Estimates, from a fitted model

ML-estimated total thermal conductivity [W/mK]:
monoclinic Lu2Yb2Er2Ge6O21 (space group C2/m), 3.82
Ag0.99Cu0.01BiSe2, 0.55
PdMo3ErS5, 2.51
AuLiO2, 6.0
cubic Zr1.12Ir0.98P0.027Sb0.873 (space group F-43m), 7.3
La0.6Ca0.4, 10.1
Sr2GePd3, 34.3
Fe4SmSi12, 6.8
NaScNiBr6, 1.18
DyTlS2, 1.30
Cu0.1Mg0.9SiN2Yb0.02O0.03 (space group Pna21), 12.5
cubic InH3 (space group Pm-3m), 12.0
CdCoCsS3, 1.03
KPbBr3, 0.348
Ti2EuNaO6, 2.96
FeP2Se4, 4.05